Estimates for ideal, clean interfaces

| Crystal | Theory | Remark | Result |
|---|---|---|---|
| Sn-terminated CaSnO3(010) (orthorhombic perovskite structure)–Hf(0001) interface | estimated r2SCAN+rVV10 | this method failed a lab check: a work of adhesion's change between two substrates | interface separation energy 4.96 J/m² |
| R-3m CsICl2(10-11) on P4/nmm LiOH(001) | estimated r2SCAN+rVV10 | - | work of separation per unit area 0.2 J/m² |
| P4/mmm CoPt(001) on Cmcm Pd3Te2(110) | estimated r2SCAN+rVV10 | - | work of separation per unit area 2.9 J/m² |
| film of hexagonal Mg(0001) on hexagonal Pm(0001) | estimated r2SCAN+rVV10 | - | work of separation per unit area 1.6 J/m² |
| P-3m1 HfTe2(0001) on P63/mmc WSe2(0001) | estimated r2SCAN+rVV10 | this method failed a lab check: work of separation | work of separation per unit area 0.3 J/m² |
| film of hexagonal TlInS2(0001) on orthorhombic YF3(101) | estimated r2SCAN+rVV10 | - | work of separation per unit area 0.27 J/m² |
| film of tetragonal ZnGa2Te4(100) on cubic LaP(100) | estimated r2SCAN+rVV10 | - | work of separation per unit area 0.56 J/m² |
| film of rhombohedral NaYS2(10-14) on monoclinic ZrO2(111) | estimated r2SCAN+rVV10 | - | work of separation per unit area 0.84 J/m² |
| Pm-3m ZrRh3(100) on Pbca ZnSb(100) | estimated r2SCAN+rVV10 | this method failed a lab check: work of separation | work of separation per unit area 3.08 J/m² |
| P21212 Pd7Se4(010) on P63/mmc Os(0001) | estimated r2SCAN+rVV10 | - | work of separation per unit area 3.06 J/m² |
| F-43m NiMnSb(111) on Fm-3m VN(100) | estimated r2SCAN+rVV10 | - | work of separation per unit area 2.59 J/m² |
| film of body-centered tetragonal In(110) on tetragonal AgTcO4(101) | estimated r2SCAN+rVV10 | this method failed a lab check: work of separation | work of separation per unit area 0.85 J/m² |
| film of fcc Ac(100) on Pu2C3-type Y2C3(100) | estimated r2SCAN+rVV10 | - | work of separation per unit area 1.75 J/m² |
| film of monoclinic Pt5Se4(001) on orthorhombic InS(010) | estimated r2SCAN+rVV10 | this method failed a lab check: work of separation | work of separation per unit area 0.68 J/m² |
| film of hexagonal WB2(0001) on perovskite SrBiO3(011) | estimated r2SCAN+rVV10 | this method failed a lab check: work of separation | work of separation per unit area 3.17 J/m² |
| P42/mnm TiO2(100) on Pnma LaYO3(100) | estimated r2SCAN+rVV10 | - | work of separation per unit area 1.34 J/m² |